# Neural-network predictions for real and hypothetical materials (not calculations)

Crystal & Symmetry & Functional & Result \\
\hline
Cd4Te3Se & P-43m & ML-r2SCAN+rVV10 & formation energy -0.6 eV per atom \\
Li$_{10}$Te & P4/nmm & ML-r2SCAN+rVV10 & estimated band gap 0.0 eV \\